compound & space group & method & result \\
\hline
Ca2MnOsO6 & P21/c & ML-r2SCAN+U & mean acoustic wave velocity 3.83 km/s \\
scandium rhodium aluminum germanide (Sc$_3$RhAl$_3$Ge$_2$) & R$\bar{3}$m & ML-DFT (r2SCAN) & single-crystal elastic constant C33 208 GPa \\